Machine-learning estimates, not calculations

TiO2(101) [P42/mnm] with a tetragonal MnGa(001) overlayer by estimated r2SCAN+rVV10 (remark: this method failed a lab check: work of separation) -> work of separation 2.06 J/m²